Note: every value here is a machine-learned estimate of the named method's result; none was calculated or measured. Some random noise has been added.

For the Co(0001)/fluorite-type CeO2(111) boundary decorated with Cl at an areal density of 7.9 nm^-2 (remark: this method failed a lab check: a work of adhesion's change between two substrates), we find the ML-predicted r2SCAN+rVV10 relaxed separation work (lower of the values for leaving the impurity on the film or on the substrate) to be about 0.5 J/m2.
Estimated relaxed work of separation (impurity left on the energetically preferred surface) for a layer of NiAl(110) on a substrate of ε-TaN-type TaN(11-20) with 9.6 atoms/nm² of Zr sandwiched between them (remark: not checked against measurements) (ML-predicted r2SCAN): 3.10 J/m2.
Here the impurity-modified work of separation for Ag(111) on ζ-Fe2N-type W2C(111) with S at a coverage of 0.62 ML between them (remark: this method has passed no lab check, and failed one on pairs that react) is given by ML-predicted r2SCAN+rVV10 as 1.0 J/m².
ML-predicted r2SCAN+rVV10 puts the relaxed work of separation for the Rh(111)/PtSi(011) (MnP structure) boundary decorated with a sheet density of 5.1e14 N atoms per cm² (remark: this method has passed no lab check, and failed one on pairs that react) at 2.1 J/m².
The ML-predicted r2SCAN work of separation (relaxed separated slabs minus the joined interface, per unit area, with the impurity on its preferred side) for Pt(111) bonded to fluorite-type CeO2(111) with 5.6 atoms/nm² of H in between (remark: not checked against measurements) is 0.8 J/m2.
For a system consisting of Ni(001) on matlockite-type BiOCl(001) with 4.0e14 B atoms per square centimetre where the two meet (remark: this method failed a lab check: a work of adhesion's change between two substrates), the ML-predicted r2SCAN+rVV10 relaxed separation work is 0.5 J/m².
The relaxed adhesion energy (work per area to split the interface, minimized over which surface keeps the impurity) obtained with ML-predicted r2SCAN for the Cu(111)/Zr-ended aluminium diboride-type ZrB2(0001) stack with 8.2 atoms of F per square nanometre between the layers (remark: not checked against measurements) is about 0.4 J/m2.
Note on TiN(001) on AlF3(01-12) (rhombohedral trifluoride structure) with 4.2e14 atoms/cm² of S where the two meet (remark: this method failed a lab check: a work of adhesion's change between two substrates): film-substrate work of separation (including relaxation, with the impurity remaining on the surface where it is more stable) with ML-predicted r2SCAN+rVV10 is 0.5 J/m².
According to ML-predicted r2SCAN+rVV10, the relaxed separation energy per unit area for the Co(0001)/CaF2(111) (fluorite structure) boundary decorated with an amount of F equivalent to 1/4 ML (remark: this method failed a lab check: a work of adhesion's change between two substrates) equals about 0.5 J/m2.
